These calculated values have been blurred a little, so none is exact.

In approximate r2SCAN+rVV10 with HSE06 band edges, the electron barrier associated with the Pb(111)/HfO₂(101) (tetragonal zirconia type) interface is 2.01 eV.
Entry for the N(O)–Hᵢ pair in monoclinic HfO₂ (P2₁/c): approximate r2SCAN meta-GGA binding energy (positive if they attract) (N_O(-1) + H_i(-1) → N_O–H_i(-2)) = about -0.23 eV.
According to approximate HSE06 hybrid DFT, the segregation energy (from the interior of Si) for an interfacial Mg_Ge or Mg_Si defect in the Ge/Si(111) heterostructure (1.95×10¹⁴ atoms/cm²) equals -0.99 eV.
The table lists the approximate HSE06 hybrid DFT binding energy (positive if they attract) (between neutral defects) for the N(O)–N(O) pair in ferroelectric orthorhombic HfO₂ as about 1.10 eV.
